Machine-learning estimates, not calculations

According to ML-HSE06, interstitial N as a nearest neighbour of the Mg_Si substitutional defect in α-quartz SiO2 has a binding energy for Mg_Si(-1) + N_i(+1) → Mg_Si–N_i(0) of 3.44 eV.